{"compound": "PH4TlCl4", "space_group": "I41/a", "method": "ML-HSE06", "estimated electronic band gap [eV]": 4.07}
{"compound": "O6 Po1 Zr2", "space_group": "P1, no. 1", "method": "ML-HSE06", "estimated electronic band gap [eV]": 4.22}
{"compound": "ZrAl3O9", "space_group": "Cc", "method": "ML-HSE06", "estimated electronic band gap [eV]": 2.43}
{"compound": "Al1 P1 Sc1", "space_group": "Cmmm, no. 65", "method": "ML-HSE06", "estimated electronic band gap [eV]": 0.00}
{"compound": "Nb3 O12 Sr4 V1", "space_group": "R-3m, no. 166", "method": "ML-HSE06", "estimated electronic band gap [eV]": 0.00}
{"compound": "Li5SbTe", "space_group": "P-1", "method": "ML-HSE06", "estimated electronic band gap [eV]": 1.75}
{"compound": "Bi1 Cu2 K1 S3", "space_group": "P-1, no. 2", "method": "ML-HSE06", "estimated electronic band gap [eV]": 1.53}
{"compound": "Cl10 Fe1 K5 Sn1", "space_group": "P21/c, no. 14", "method": "ML-HSE06", "estimated electronic band gap [eV]": 2.02}
{"compound": "Al1 As3 In2", "space_group": "I-4m2, no. 119", "method": "an ML model of an optimally tuned hybrid with spin-orbit coupling", "estimated electronic band gap [eV]": 1.14}
{"compound": "Ga3 O8 Sn2", "space_group": "I-42m, no. 121", "method": "ML-HSE06", "estimated electronic band gap [eV]": 0.00}
{"compound": "C3 Mn2 O9", "space_group": "P1, no. 1", "method": "ML-HSE06", "estimated electronic band gap [eV]": 2.37}
{"compound": "As8 La2 Mg7", "space_group": "P21, no. 4", "method": "ML-GW (G0W0@r2SCAN)", "estimated electronic band gap [eV]": 1.27}
{"compound": "Ag4 O3 Te2", "space_group": "P213, no. 198", "method": "ML-HSE06", "estimated electronic band gap [eV]": 1.28}
{"compound": "Co1 O8 Ta2 Ti1", "space_group": "Cmmm, no. 65", "method": "ML-HSE06", "estimated electronic band gap [eV]": 3.17}
{"compound": "As3 Cs1 H5 O12 Ru1", "space_group": "I4/mmm, no. 139", "method": "ML-HSE06", "estimated electronic band gap [eV]": 2.57}
{"compound": "Sr2BiMgSiNbO9", "space_group": "P3c1", "method": "ML-HSE06", "estimated electronic band gap [eV]": 4.41}